At the ML-r²SCAN shifted to the HSE06 gap level, K3NaCoH6 (space group P-1) shows a 589 nm refractive index of 1.77.
At the ML-r²SCAN+U level, iron metagermanate (space group P-1) shows a 589 nm refractive index of 2.08.
At the ML-r²SCAN+rVV10 shifted to the HSE06 gap level, CsKLiCl3 (space group Cmcm) shows a 589 nm refractive index of 1.61.
According to ML-r²SCAN shifted to the HSE06 gap, WAsO4 (space group P-1) has a 589 nm refractive index of 2.42.
According to ML-r²SCAN+U+rVV10 shifted to the HSE06 gap, InAlF3 (space group P21/c) has a 589 nm refractive index of 2.47.
At the ML-r²SCAN+rVV10 shifted to the HSE06 gap level, Tl4GaF7 (space group C2/m) shows a 589 nm refractive index of 1.92.
At the ML-r²SCAN+rVV10 shifted to the HSE06 gap level, Zn3As2 (space group P42/nmc) shows a 589 nm refractive index of 4.71.
At the ML-r²SCAN+rVV10 shifted to the HSE06 gap level, RbZnBi (space group Imm2) shows a 589 nm refractive index of 4.03.
At the ML-r²SCAN+U+rVV10 shifted to the HSE06 gap level, BaCoF4 (space group I41/a) shows a 589 nm refractive index of 1.53.
At the ML-r²SCAN+U shifted to the HSE06 gap level, Ca7EuMg8Fe8F56 (space group P21/c) shows a 589 nm refractive index of 1.49.
At the ML-r²SCAN shifted to the HSE06 gap with spin–orbit coupling level, KGd4H3Br8 (space group Pmm2) shows a 589 nm refractive index of 2.06.
At the ML-r²SCAN+U shifted to the HSE06 gap level, CdCr3O9 (space group Cc) shows a 589 nm refractive index of 2.35.
At the ML-r²SCAN+rVV10 shifted to the HSE06 gap level, CaLaNiS3 (space group Cmcm) shows a 589 nm refractive index of 2.70.
According to ML-r²SCAN+U shifted to the HSE06 gap, ZrMoO2F6 (space group Amm2) has a 589 nm refractive index of 1.73.
According to ML-r²SCAN+rVV10 shifted to the HSE06 gap, C12H10RaBr2Fe2O6 (space group P21/c) has a 589 nm refractive index of 1.82.
At the ML-r²SCAN+rVV10 shifted to the HSE06 gap level, C2H18NiGe2O12S2 (space group P-1) shows a 589 nm refractive index of 1.63.
According to ML-r²SCAN+rVV10 shifted to the HSE06 gap, GdBiO2I2 (space group P4mm) has a 589 nm refractive index of 2.57.
At the ML-r²SCAN+rVV10 shifted to the HSE06 gap level, CaSbO2I (space group P21/m) shows a 589 nm refractive index of 2.20.
According to ML-r²SCAN+rVV10 shifted to the HSE06 gap, Fr2BiRbCl6 (space group P213) has a 589 nm refractive index of 1.82.
At the ML-r²SCAN+rVV10 shifted to the HSE06 gap level, C8H11N4NaO8 (space group P-1) shows a 589 nm refractive index of 1.76.
At the ML-r²SCAN+U shifted to the HSE06 gap level, MnInZrF7 (space group Cmcm) shows a 589 nm refractive index of 1.68.
According to ML-r²SCAN+rVV10 shifted to the HSE06 gap, C44Be22F4P4 (space group P-1) has a 589 nm refractive index of 2.86.
According to ML-r²SCAN shifted to the HSE06 gap with spin–orbit coupling, Cs4BaMg3F12 (space group R-3m) has a 589 nm refractive index of 1.51.
According to ML-r²SCAN+rVV10 shifted to the HSE06 gap, C14H12ClCrN2O4 (space group C2/c) has a 589 nm refractive index of 1.85.